Output of a DFT surrogate

Crystal & Space group & Case & Method & Remark & Result \\
\hline
triclinic MnNa$_{6}$H$_{12}$ & P$\bar{1}$ & - & ML-r²SCAN+U & - & formation energy -0.23 eV atom⁻¹ \\
Cu$_{77}$Nb$_{23}$ amorphous alloy & - & - & ML-r2SCAN & a learned potential made the glass; the modulus is about 15% above a fully relaxed glass's & Young's modulus of elasticity 103 GPa \\
P-4m2 AlInAs2(100) [zincblende (110)] on R-3m Sb2Te3(0001) & - & - & ML-r²SCAN+rVV10 & this method failed a lab check & ideal work of separation (W$_{sep}$) 0.28 J/m2 \\
ZrO$_{2}$ (001) (tetragonal zirconia structure) with a Pt$_{3}$Sn (111) overlayer & - & - & ML-r²SCAN+rVV10 with HSE06 band edges & - & Φ$_{Bn}$ 1.57 eV \\
tetragonal SnAlGa$_{6}$ & P4/mmm & (001) face & ML-r2SCAN & - & γ$_{surf}$ 0.45 J/m2 \\
tetragonal Ag$_{9}$GeAs$_{2}$ & P4/mmm & - & ML-r2SCAN & - & formation energy 0.11 eV atom⁻¹ \\
TaN (110)–ML ZrS$_{2}$ interface & - & - & ML-r²SCAN+rVV10 with HSE06 band edges & this method failed a lab check & Φ$_{Bn}$ 0.40 eV \\
tetragonal Ti$_{7}$Zn$_{8}$RhSb$_{16}$ & I$\bar{4}$ & (120) face & ML-r2SCAN & - & γ$_{surf}$ 0.69 J/m2 \\
MnPd6Ag & P-3m1 & - & ML-r2SCAN & - & modulus of rigidity (G) 49 GPa \\
orthorhombic Pt$_{8}$Mo$_{2}$V & Pnnm & - & ML-r2SCAN & - & plasma energy ħω_p 3.06 eV \\
rhombohedral ScNaSe$_{2}$ & R$\bar{3}$m & - & ML-r2SCAN & - & modulus of rigidity (G) 32.0 GPa \\
interface between Hf$_{0.9}$Tb$_{0.1}$O$_{1.95}$ and InGaSb$_{2}$ & - & - & ML-r²SCAN with hybrid band edges & a learned potential made the glass; this method failed a lab check; 4f levels left out & CBO (Hf$_{0.9}$Tb$_{0.1}$O$_{1.95}$ − InGaSb$_{2}$) 2.96 eV \\
orthorhombic GaZn$_{2}$O$_{2}$N & Cmc2$_{1}$ & Cr$_{Ga}$ & ML-HSE06 & further charges may be stable & (+1/0) CTL above the VBM 2.04 eV \\
Al$_{0.6875}$In$_{0.3125}$As$_{0.5625}$P$_{0.4375}$/GaAs$_{1-x}$Sb$_{x}$ (x = 0.25) heterojunction, coherently strained to (001)-oriented GaAs & - & - & ML-HSE06+SOC & this method failed a lab check & VBO (Al$_{0.6875}$In$_{0.3125}$As$_{0.5625}$P$_{0.4375}$ − GaAs$_{0.75}$Sb$_{0.25}$) -0.90 eV \\
trigonal SrAs$_{2}$O$_{6}$ & P$\bar{3}$1m & (11$\bar{2}$2) face & ML-r2SCAN & - & valence band maximum below the vacuum level 7.05 eV \\
trigonal HgPbSe$_{2}$ & P3m1 & - & ML-r2SCAN & - & directionally averaged lattice thermal conductivity κ$_{l}$ at 300 K for a monoisotopic composition (Peierls–Boltzmann equation, r2SCAN) 0.59 W/m·K \\